# Learned estimates of DFT results for real and hypothetical materials (not simulated directly)

[ML-r2SCAN shifted to the HSE06 gap] RbNaAl2VPO9 [P21]: birefringence Δn at 589 nm = 0.0185